According to ML-HSE06 + SOC, the In0.6875Al0.3125As0.9375P0.0625/InxAl1−xP (x = 0.5) heterojunction, (001) orientation, at the in-plane lattice constant of GaAs (remark: this method failed a lab check) has a valence band offset (In0.6875Al0.3125As0.9375P0.0625 relative to In0.5Al0.5P) of 0.81 eV.
According to ML-r2SCAN+rVV10, a (201) slab of SnTeSe (space group #11) has a surface energy σ of 0.28 J/m².
At the ML-r2SCAN+rVV10 level, rhombohedral BaNiF6(10-10) grown on fcc Cu(100), coincidence cell 3 (remark: this method failed a lab check) shows a work of separation of 1.68 J/m².
According to ML-HSE06 + SOC, the AlxGa1−xAs (x = 0.75)/GaAs heterojunction, (001) orientation, at the in-plane lattice constant of In0.8125Ga0.1875P (remark: this method failed a lab check) has a valence band offset (Al0.75Ga0.25As relative to GaAs) of -0.44 eV.
At the ML-r2SCAN+rVV10 level, glassy Zr24.8Zn12.8O62.4 (remark: a learned potential made the glass) shows a mass density (ρ) of 5.55 g cm⁻³.
According to ML-r2SCAN+rVV10, cubic NiAl(110) grown on orthorhombic Na2PtO2(001) (remark: this method failed a lab check) has a work of separation of 0.67 J/m².
According to ML-DFT (r2SCAN), Ca6Zr6Cu3Ge12Ir2Pt9 (space group #115) has a bulk resistivity at room temperature of 64 uOhm cm.
According to ML-DFT (r2SCAN), NaCd2GaF8 (space group #65) has a hole effective mass of 3.8 m_0.
At the ML-DFT (r2SCAN) level, a (001) slab of Cs8Ta2O9 (space group #111) shows an E_vac − E_VBM of 2.78 eV.
According to ML-GW (G0W0 from HSE06), HgRe2O8 (space group #147) has an estimated energy band gap of 5.74 eV.
According to ML-r2SCAN+rVV10 with HSE06 band edges, the interface between Os(0001) and BaO-ended BaSnO3(001) (cubic perovskite structure) has a Schottky barrier Φn of -0.06 eV.
At the ML-r2SCAN+D3 level, glassy GeSiAs (atomic ratio Ge:Si:As = 27:37:36) (remark: a learned potential made the glass) shows a ΔE_form of -0.21 eV/atom.
According to ML-DFT (r2SCAN), a (110) slab of ThHf3O8 (space group #65) has an E_vac − E_VBM of 7.03 eV.
According to ML-DFT (r2SCAN), TlBiRu3O9 (space group #194) (for T = 300 K) has a phonon thermal conductivity of the isotopically pure crystal of 2.67 W/mK.
At the ML-r2SCAN+rVV10 level, amorphous As16Ge18Se66 (remark: a learned potential made the glass) shows a modulus of elasticity of 14.1 GPa.
At the ML model of a dielectric-dependent hybrid + SOC level, the PbTiO3/BaxPb1−xTiO3 (x = 0.5) heterojunction, (001) orientation, at the in-plane lattice constant of BaSnO3 (remark: this method failed a lab check) shows a valence band offset (PbTiO3 relative to Ba0.5Pb0.5TiO3) of 0.33 eV.